* manganese cobalt boride Mn2Co21B6 in Fm-3m, B/Mn site exchange, charge: 0: ML-r²SCAN energy required to interchange two atoms on nearby lattice sites 1.40 eV
* amorphous indium magnesium silicon oxide (In0.71Mg0.21Si0.08O1.435): ML-r²SCAN+rVV10 (remark: a learned potential made the glass) modulus of elasticity 109 GPa
* Mg3BeTe4 in P-43m: ML-r²SCAN electronic contribution to the dielectric constant from r2SCAN 5.43
* amorphous Y0.8Mg0.2O1.4 on monolayer MoS2: ML-r²SCAN with hybrid band edges (remark: a learned potential made the glass; this method failed a lab check) conduction band offset (barrier for electrons) 3.44 eV
* interface of K0.5Ag0.5NbO3 with AgTaO3 on KNbO3(001): an ML model of a dielectric-dependent hybrid with spin–orbit coupling (remark: this method failed a lab check) band offset CBM(AgTaO3) − CBM(K0.5Ag0.5NbO3) 0.72 eV
* nickel gold telluride NiAuTe2 in R-3m, (0001) surface: ML-LDA E_vac − EF 4.95 eV
* Mg3Nb12Ni2Ag2Ge2 in Cm: ML-r²SCAN bulk modulus K 142 GPa
* In0.3125Ga0.6875As/GaAs0.3125P0.6875 on AlAs0.4375P0.5625(001): ML-HSE06 with spin–orbit coupling (remark: this method failed a lab check) band offset VBM(In0.3125Ga0.6875As) − VBM(GaAs0.3125P0.6875) 0.51 eV
* Sr2AlSbO6 in I4/m, (100) surface, from the bulk band edges: ML-HSE06 valence band maximum below the vacuum level 7.72 eV
* interface of AlP0.875Sb0.125 with ZnS0.5Se0.5 on Al0.5Ga0.5P(001): ML-HSE06 with spin–orbit coupling (remark: this method failed a lab check) band offset VBM(AlP0.875Sb0.125) − VBM(ZnS0.5Se0.5) 0.76 eV
* gallium lutetium oxide GaLuO3 in Immm: ML-HSE06, on the structure from r²SCAN+U high-frequency dielectric constant 3.75
* Ca in P63/mmc, (10-11) surface: ML-r²SCAN surface formation energy 0.53 J/m²
* CsAsO2 in Pbcm: ML-r²SCAN formation energy per atom -1.62 eV per atom
* interface of KNbO3 with Ba0.5Sr0.5ZrO3 on Ba0.5Pb0.5Hf0.5Ti0.5O3(001): an ML model of a dielectric-dependent hybrid with spin–orbit coupling (remark: this method failed a lab check) band offset CBM(Ba0.5Sr0.5ZrO3) − CBM(KNbO3) 2.20 eV
* copper nickel sulfide Cu2NiS4 in Imma, (112) surface: ML-r²SCAN+rVV10 surface formation energy 0.79 J/m²
* C11H14OS in P-1, As on O's site, in the growth that favours it most: ML-r²SCAN with HSE06 band edges (remark: further charges may be stable) ΔHf (EF = E_VBM + Eg/2) 1.91 eV
* RbPdPSe4 in I4/mcm: ML-r²SCAN+rVV10 hole effective mass 1.79 mₑ
* amorphous Fe-P-Ga (20 at.% P and 12 at.% Ga, balance Fe): ML-r²SCAN (remark: a learned potential made the glass) volumetric mass density 7.18 g/cc
* Hf5Ge3Bi3Mo9 in P-31m: ML-r²SCAN estimated band gap 0.00 eV
* Rb2EuAgF6 in Fm-3m: ML-r²SCAN estimated band gap 0.23 eV
* nickel zinc telluride Ni2ZnTe3 in Cc, zinc antisite on the tellurium site, in the growth that favours it most: ML-r²SCAN+rVV10 with HSE06 band edges (remark: further charges may be stable) ΔHf (EF = E_VBM + Eg/2) 2.43 eV
* Cu(100)/BaBi2V2O9(100) (Cmc21) stack: ML-r²SCAN+rVV10 with HSE06 band edges (remark: this method failed a lab check) n-type barrier height 0.45 eV
* WS2(0001)/NaHoS2(10-14): ML-r²SCAN+rVV10 with HSE06 band edges (remark: 4f levels left out) band offset VBM(WS2) − VBM(NaHoS2) 0.37 eV
* ZrVSi deposited on Si(001), with Ca segregation: ML-r²SCAN with HSE06 band edges (remark: this method failed a lab check) n-type barrier height 0.24 eV
* HfTiP2 in P63mc, (21-30) surface: ML-r²SCAN r2SCAN Ead(OOH) 1.51 eV
* calcium aluminum oxide Ca3Al2O6 in I4/mmm, nitrogen substitutional on oxygen: an ML model of the study of a defect (r²SCAN, against HSE06's band edges) (remark: further charges may be stable) E_f(defect) at EF = (EV + EC)/2 for the most favorable chemical potentials 1.67 eV
* ordered CoIn0.2Ga0.8 in P4/mmm: ML-r²SCAN rigidity modulus 85 GPa
* Mo2N(001) with a SrRuO3(100) overlayer, lattice match 3: ML-r²SCAN+rVV10 (remark: this method failed a lab check) work of separation W_sep 3.16 J/m²
* ordered Mg0.75Cd0.25S in Pmn21, sulfur antisite on the cadmium site: ML-HSE06 (remark: further charges may be stable) (0/+) thermodynamic transition level above the valence band edge 1.03 eV
* Pa(BI4)3 in Fm-3c: ML-r²SCAN hole effective mass 12.1 mₑ
* In2ZnFe2O7 in P-421m: ML-HSE06 high-frequency dielectric constant 4.18
* iron iridium oxide Fe13Ir7O30 in P1: ML-r²SCAN+U hole effective mass 7.7 mₑ